Properties predicted by machine learning (not first-principles results):

Q: What does ML-r2SCAN+rVV10 give for SnTa$_4$Se$_8$ [C2/m, #12]?
A: The estimated E$_g$ (with SOC) is 0.0 eV.

Task: estimate the ML-r²SCAN result for CsPbPO$_4$ [P2$_1$/m, #11].
Answer: estimated E$_g$ (with SOC) 4.0 eV